Surrogate-model predictions

crystal; functional; remark; ideal work of separation [J m-2]
WN(0001)/KI(100); ML-estimated r2SCAN+rVV10; this method failed a lab check: work of separation; 0.71
Pd(001) on TaN-ended TaN(11−21) (ε-TaN structure); ML-estimated r2SCAN+rVV10; this method has passed no lab check, and failed one on pairs that react; 3.78
Fm-3m Al(111) on Fm-3m Mg2Sn(111); ML-estimated r2SCAN+rVV10; this method failed a lab check: work of separation; 0.93
P-6m2 ZrTe(11-20) on Fm-3m Pt(110); ML-estimated r2SCAN+rVV10; -; 3.85
Ti(101̄0)/Ag(111); ML-estimated r2SCAN+rVV10; -; 2.95
Ag₃PS₄(010)/YOF(0001); ML-estimated r2SCAN+rVV10; -; 0.38
Co₂MnSi(110)/Xe(100); ML-estimated r2SCAN+rVV10; this method failed a lab check: work of separation; 0.3
TmMg(110)/MnBi(101̄0); ML-estimated r2SCAN+rVV10; -; 1.8
Y₄C₅(110)/MgAu(110); ML-estimated r2SCAN+rVV10; -; 1.61
P21/m HfS3(001) on P63/mmc Na3As(10-10); ML-estimated r2SCAN+rVV10; -; 0.38
NdGa₂(0001)/Y₅Si₃(0001); ML-estimated r2SCAN+rVV10; -; 2.37
Pd₃Te₂(110)/NiTe₂(0001); ML-estimated r2SCAN+rVV10; -; 1.03